These calculated values have been blurred a little, so none is exact

{"compound": "sphalerite-type CdTe", "system": "Ga-As pair (Ga_Cd–As_Te)", "method": "approximate HSE06", "binding energy (positive if they attract) (between neutral defects) [eV]": 2.23}
{"compound": "InGaZnO4", "space_group": "P2/m", "system": "Li on Zn's site next to Zn on Ga's site, an ordered alloy", "method": "approximate HSE06", "binding energy (positive if they attract) (Li_Zn(-1) + Zn_Ga(0) → Li_Zn–Zn_Ga(-1)) [eV]": 0.58}
{"compound": "wurtzite BeO", "space_group": "No. 186", "system": "vacancy-vacancy pair (Va_O–Va_O)", "method": "approximate HSE06", "binding energy (positive if they attract) (between neutral defects) [eV]": -0.17}
{"compound": "alpha-Al2O3", "space_group": "R-3c", "system": "Y on Al's site next to interstitial O", "method": "approximate HSE06", "binding energy (positive if they attract) (between neutral defects) [eV]": 0.67}
{"compound": "beta-Si₃N₄", "system": "O-C pair (O_N–C_Si)", "method": "approximate HSE06", "remark": "some electrons of C_Si–O_N(-3) may be the host's own", "transition level above valence band (-2/-3) [eV]": 4.95}
{"compound": "monoclinic HfO₂", "space_group": "No. 14", "system": "W-Ca pair (W_Hf–Ca_Hf)", "method": "approximate HSE06", "binding energy (positive if they attract) (Ca_Hf(-2) + W_Hf(0) → Ca_Hf–W_Hf(-2)) [eV]": -0.24}
{"compound": "ZrHfO₄", "space_group": "No. 7", "system": "vacancy-vacancy pair (Va_O–Va_Hf), atomically ordered alloy", "method": "approximate HSE06", "remark": "the host may rearrange around v_Hf–v_O(+2); a lower state of v_Hf–v_O(+2) may be missing; the host may rearrange around v_Hf–v_O(+1)", "transition level above valence band (+2/+1) [eV]": 1.74}
{"compound": "alpha-Ge", "system": "Al-Al pair (Al_Ge–Al_Ge)", "method": "approximate HSE06", "binding energy (positive if they attract) (Al_Ge(-1) + Al_Ge(-1) + h⁺ → Al_Ge–Al_Ge(-1)) [eV]": -0.46}
{"compound": "ZnO", "space_group": "P63mc", "system": "Br migration by the interstitial mechanism, wurtzite, charge -1", "method": "approximate r2SCAN", "migration barrier (in all three dimensions) [eV]": 1.26}
{"compound": "zinc-blende ZnSe", "system": "N-Li pair (N_Se–Li_Zn)", "method": "approximate HSE06", "binding energy (positive if they attract) (Fermi level at mid-gap) [eV]": -0.53}
{"compound": "Si-I", "system": "F-Te pair (Fᵢ–Te_Si)", "method": "approximate HSE06", "binding energy (positive if they attract) (between neutral defects) [eV]": 1.62}
{"compound": "wurtzite AlN", "space_group": "No. 186", "system": "Ti-Be pair (Ti_Al–Be_Al)", "method": "approximate HSE06", "binding energy (positive if they attract) (Be_Al(-1) + Ti_Al(+1) → Be_Al–Ti_Al(0)) [eV]": 0.58}
{"compound": "cassiterite (SnO₂)", "system": "Ta-N pair (Ta_Sn–N_O)", "method": "approximate HSE06", "transition level above valence band (+1/0) [eV]": 1.73}
{"compound": "zinc-blende SiGe", "space_group": "F-43m", "system": "B on Si's site next to a vacancy of Si, an ordered alloy", "method": "approximate HSE06", "remark": "B_Si–v_Si(+1) can rearrange into a lower defect; B_Si–v_Si can rearrange into a lower defect; B_Si(-1) can rearrange into a lower defect", "binding energy (positive if they attract) (B_Si(-1) + v_Si(+1) + h⁺ → B_Si–v_Si(+1)) [eV]": 0.56}
{"compound": "rhombohedral LaAlO3", "space_group": "R-3c", "system": "Mg on Al's site next to Mg on Al's site", "method": "approximate HSE06", "remark": "the host may rearrange around Mg_Al–Mg_Al(+1); the host may rearrange around Mg_Al–Mg_Al(0)", "transition level below conduction band (+1/0) [eV]": 5.41}
{"compound": "rock-salt MgO", "system": "Li-Li pair (Li_Mg–Li_Mg)", "method": "approximate HSE06", "binding energy (positive if they attract) (Li_Mg(0) + Li_Mg(0) → Li_Mg–Li_Mg(0)) [eV]": 0.33}
{"compound": "bixbyite Y₂O₃", "system": "Zrᵢ diffusion, q=+2", "method": "approximate HSE06", "remark": "If the spin changes on the way, to 2 unpaired electrons, the barrier in r2SCAN could be as low as 2.01 eV; If the spin changes on the way, to 2 unpaired electrons, the barrier in HSE06 could be as low as 1.94 eV", "migration barrier (in all three dimensions) [eV]": 2.06}
{"compound": "cubic GaAs", "system": "Zn-C pair (Zn_Ga–C_As)", "method": "approximate HSE06", "binding energy (positive if they attract) (between neutral defects) [eV]": -0.23}
{"compound": "2H-MoS2", "space_group": "P63/mmc", "system": "Re on Mo's site next to a vacancy of Mo", "method": "approximate HSE06", "remark": "the donor level of Re_Mo is probably too deep", "binding energy (positive if they attract) (Re_Mo(0) + v_Mo(-2) → Re_Mo–v_Mo(-2)) [eV]": 1.15}
{"compound": "4H-SiC", "system": "C-P pair (Cᵢ–P_C)", "method": "approximate HSE06", "remark": "P_C–C_i(+3) has rearranged away from the named sites", "binding energy (positive if they attract) (P_C(+1) + C_i(+2) → P_C–C_i(+3)) [eV]": -0.66}
{"compound": "monoclinic ZrO₂", "system": "H-N pair (Hᵢ–N_O)", "method": "approximate HSE06", "remark": "N_O–H_i(+6) may not be converged", "binding energy (positive if they attract) (N_O(+5) + H_i(+1) → N_O–H_i(+6)) [eV]": -0.48}
{"compound": "HfSiO₄", "space_group": "No. 141", "system": "Al-Al pair (Al_Si–Al_Si)", "method": "approximate HSE06", "binding energy (positive if they attract) (Al_Si(0) + Al_Si(0) → Al_Si–Al_Si(0)) [eV]": 0.42}
{"compound": "zinc-blende GaP", "system": "Te-Te pair (Te_P–Te_P)", "method": "approximate HSE06", "remark": "the host may rearrange around Te_P–Te_P(0)", "binding energy (positive if they attract) (between neutral defects) [eV]": 0.67}
{"compound": "bulk 2H-WSe₂", "system": "Se-vacancy-assisted migration of Se-site N, q=+1", "method": "approximate r2SCAN", "migration barrier (within the (0 0 1) plane) [eV]": 3.6}